{"compound": "LuFe2SiC", "space_group": "Cmcm", "method": "ML-PBEsol", "bulk resistivity at room temperature [micro-ohm cm]": 53}
{"compound": "orthorhombic Sc₇O₂N₅", "space_group": "Pmm2", "method": "ML-r2SCAN", "bulk resistivity at room temperature [micro-ohm cm]": 16}
{"compound": "orthorhombic Ag₃In₃Sc₄Zr₆", "space_group": "Pmmm", "method": "ML-PBEsol", "bulk resistivity at room temperature [micro-ohm cm]": 91}
{"compound": "monoclinic Os₃FeCr₈Al₄", "space_group": "Cm", "method": "ML-r2SCAN", "bulk resistivity at room temperature [micro-ohm cm]": 73}
{"compound": "hexagonal Ag₄ThAu", "space_group": "P6/mmm", "method": "ML-r2SCAN", "bulk resistivity at room temperature [micro-ohm cm]": 21}
{"compound": "hexagonal Zn₂Ti₇TaSb₂C₄", "space_group": "P6₃/mmc", "method": "ML-r2SCAN", "bulk resistivity at room temperature [micro-ohm cm]": 41}
{"compound": "hexagonal Rh₂Ni₆Cu₁₆CaSr₃", "space_group": "P6̄m2", "method": "ML-r2SCAN", "bulk resistivity at room temperature [micro-ohm cm]": 16}
{"compound": "orthorhombic Zr₁₆Ti₃Ge₃Pd₂", "space_group": "Pmn2₁", "method": "ML-r2SCAN", "bulk resistivity at room temperature [micro-ohm cm]": 206}
{"compound": "hexagonal La₃P₂S", "space_group": "P6₃/mmc", "method": "ML-PBEsol", "bulk resistivity at room temperature [micro-ohm cm]": 23}
{"compound": "In4RuS3", "space_group": "I4/mmm", "method": "ML-r2SCAN", "bulk resistivity at room temperature [micro-ohm cm]": 72}
{"compound": "cubic InGd₃N", "space_group": "Pm3̄m", "method": "ML-r2SCAN", "bulk resistivity at room temperature [micro-ohm cm]": 39}
{"compound": "Zr3Ta16TiS4", "space_group": "Imm2", "method": "ML-PBEsol with spin–orbit coupling", "bulk resistivity at room temperature [micro-ohm cm]": 111}
{"compound": "orthorhombic Au₄Ho₃Si₄", "space_group": "Ama2", "method": "ML-r2SCAN", "bulk resistivity at room temperature [micro-ohm cm]": 56}
{"compound": "cubic Ga₂RuMg", "space_group": "Fm3̄m", "method": "ML-r2SCAN", "bulk resistivity at room temperature [micro-ohm cm]": 20}
{"compound": "cubic Pd₁₀HgSn₂Cu₂", "space_group": "F4̄3m", "method": "ML-PBEsol with spin–orbit coupling", "bulk resistivity at room temperature [micro-ohm cm]": 14}
{"compound": "hexagonal Ni₂Fe₃Zn₆Hf₂₀", "space_group": "P6̄2m", "method": "ML-r2SCAN", "bulk resistivity at room temperature [micro-ohm cm]": 149}
{"compound": "cubic Rh₂Yb", "space_group": "Fd3̄m", "method": "ML-PBEsol", "bulk resistivity at room temperature [micro-ohm cm]": 28}
{"compound": "monoclinic Hf₇Mg₃B₈Mo₂C₄", "space_group": "Pm", "method": "ML-r2SCAN", "bulk resistivity at room temperature [micro-ohm cm]": 31}
{"compound": "orthorhombic Sc₅Mg₁₀O₁₅F₃", "space_group": "Amm2", "method": "ML-r2SCAN", "bulk resistivity at room temperature [micro-ohm cm]": 39}
{"compound": "tetragonal Tl₂Zr₃Ho₅Si₃B₅", "space_group": "P4̄m2", "method": "ML-PBEsol with spin–orbit coupling", "bulk resistivity at room temperature [micro-ohm cm]": 44}
{"compound": "trigonal Pu₁₂Te₄AsP", "space_group": "P3", "method": "ML-r2SCAN", "bulk resistivity at room temperature [micro-ohm cm]": 173}
{"compound": "orthorhombic Sc₅YSb₂S₅", "space_group": "Immm", "method": "ML-r2SCAN", "bulk resistivity at room temperature [micro-ohm cm]": 39}
{"compound": "rhombohedral TiScZr₂C₃", "space_group": "R3̄m", "method": "ML-r2SCAN", "bulk resistivity at room temperature [micro-ohm cm]": 29}
{"compound": "monoclinic V₂NbS₄", "space_group": "P2₁/m", "method": "ML-r2SCAN", "bulk resistivity at room temperature [micro-ohm cm]": 156}